Compound & Space group & Case & Method & Remark & Result \\
\hline
HgGa4P4Se & R3m & (01-15) surface, from the bulk band edges & ML-HSE06 hybrid DFT & - & ionization potential 5.5 eV \\
AgNbO3/PbSn0.75Ti0.25O3 on KTa0.5Sb0.5O3(001) & - & - & an ML model of a dielectric-dependent hybrid + SOC & this method failed a lab check & electron barrier from the first layer into the second 1.0 eV \\
NaSr2Si4Ge & P6/mmm & (11-20) surface & ML-r2SCAN meta-GGA & - & work function 3.4 eV \\
amorphous Te38Pb27Al19Bi16 oxide & - & - & ML-r2SCAN+rVV10 & a learned potential made the glass & density 6.5 g/cm³ \\
ZnGa2S4 & I-4 & silver on the zinc site & ML-DD-RSH-CAM & further charges may be stable & transition level above valence band (0/-1) 1.3 eV \\
amorphous CoFeP (atomic ratio Co:Fe:P = 72:14:14) & - & - & ML-r2SCAN meta-GGA & a learned potential made the glass & formation energy -0.1 eV/atom \\
amorphous FeCoB (atomic ratio Fe:Co:B = 45:19:36) & - & - & ML-r2SCAN meta-GGA & a learned potential made the glass; the modulus is about 15% above a fully relaxed glass's & Young's modulus 217 GPa \\
BiAsF8 & P2_1/m & - & ML-r2SCAN+rVV10 & - & shear modulus 14 GPa \\